# Output of a DFT surrogate for materials that may not exist (not calculations)

ML-r²SCAN run on Sc4MnFrS8 in No. 8, Mn/Sc site exchange, charge: 0 finished: formation energy of a close antisite pair = -0.04 eV
ML-r²SCAN run on Ti5C3As2 in R-3m, Ti and C on each other's sites, charge: 0 finished: formation energy of a close antisite pair = 7.41 eV
ML-r²SCAN run on Rh2Y4N in No. 227, Rh/Y site exchange, charge: 0 finished: formation energy of a close antisite pair = 4.01 eV
ML-r²SCAN run on SnWO4 in Pnna, Sn and W on each other's sites, charge: 0 finished: formation energy of a close antisite pair = 3.26 eV
ML-r²SCAN run on GaNaGe2O6 in No. 2, Ga/Na site exchange, charge: 0 finished: formation energy of a close antisite pair = 3.13 eV
ML-r²SCAN run on V3Ti3UZrP4 in No. 107, Zr/Ti site exchange, charge: 0 finished: formation energy of a close antisite pair = 0.10 eV
ML-r²SCAN run on PtCoMn2 in No. 44, Co/Mn site exchange, charge: 0 finished: formation energy of a close antisite pair = 0.13 eV
ML-r²SCAN run on OsMo5Ta6 in No. 71, Os/Ta site exchange, charge: 0 finished: formation energy of a close antisite pair = 0.81 eV
ML-r²SCAN run on Fe3U2Si in No. 194, Fe/Si site exchange, charge: 0 finished: formation energy of a close antisite pair = 1.11 eV
ML-r²SCAN run on AlBeCo in No. 123, Co/Be site exchange, charge: 0 finished: formation energy of a close antisite pair = 1.10 eV
ML-r²SCAN run on Er2AgAl3 in I212121, Al and Ag on each other's sites, charge: 0 finished: formation energy of a close antisite pair = 0.15 eV
ML-r2SCAN+rVV10 run on Cs4IBr3 in No. 65, Br/I site exchange, charge: 0 finished: formation energy of a close antisite pair = -0.15 eV
ML-r2SCAN+rVV10 run on K2IBr in No. 123, I/K site exchange, charge: 0 finished: formation energy of a close antisite pair = 4.37 eV
ML-r2SCAN+rVV10 run on Be2Al3As3Te2 in Imm2, Be and As on each other's sites, charge: 0 finished: formation energy of a close antisite pair = 2.93 eV
ML-r²SCAN run on Sn2RhSc8 in No. 71, Rh/Sc site exchange, charge: 0 finished: formation energy of a close antisite pair = 1.81 eV
ML-r²SCAN run on FeCrTa2C3 in No. 2, Cr/Fe site exchange, charge: 0 finished: formation energy of a close antisite pair = 0.33 eV
ML-r²SCAN run on CoAsS in No. 198, As/Co site exchange, charge: 0 finished: formation energy of a close antisite pair = 4.49 eV
ML-r²SCAN run on AuLuPd2 in No. 225, Au/Pd site exchange, charge: 0 finished: formation energy of a close antisite pair = 0.42 eV
ML-r²SCAN run on LaAs7O19 in No. 188, La/As site exchange, charge: 0 finished: formation energy of a close antisite pair = 4.58 eV
ML-r²SCAN run on Ti5NbPd6 in C2/m, Ti and Nb on each other's sites, charge: 0 finished: formation energy of a close antisite pair = -0.19 eV
ML-r²SCAN run on DyCu4In in F-43m, Cu and In on each other's sites, charge: 0 finished: formation energy of a close antisite pair = 1.29 eV
ML-r2SCAN+rVV10 run on Zn6Se7 in No. 15, Se/Zn site exchange, charge: 0 finished: formation energy of a close antisite pair = 3.95 eV
ML-r²SCAN run on Al5Zr3Lu3 in No. 59, Zr/Al site exchange, charge: 0 finished: formation energy of a close antisite pair = 1.35 eV
ML-r²SCAN run on WSO6 in No. 38, S/W site exchange, charge: 0 finished: formation energy of a close antisite pair = 2.59 eV